- SrNiSn6 (R-3m): ML-DFT (r2SCAN) θD 189 K
- half-Heusler LiGaSi: ML-DFT (r2SCAN) θD 521 K
- AlSi₂C₄P (I-42m, No. 121): ML-DFT (r2SCAN) θD 1036 K
- AgSr2Si2Al3 (P63/mmc): ML-DFT (r2SCAN) θD 370 K
- TeRu4P3 (P63mc): ML-DFT (r2SCAN) θD 402 K
- La6In2Cu5Te9 (Cmcm): ML-r2SCAN+rVV10 θD 225 K
- barium manganese oxide (Ba₂Mn₉O₁₃) (P-1, No. 2): ML-r2SCAN+U θD 444 K
- niobium vanadium bismuth sulfide (Nb₂VBi₂S₅) (R-3m, No. 166): ML-DFT (r2SCAN) θD 258 K